ML-r2SCAN+rVV10 gives L10 MnPt(001) on cubic Si(100), coincidence cell 4 (remark: this method failed a lab check) a work of separation of 3.74 J/m².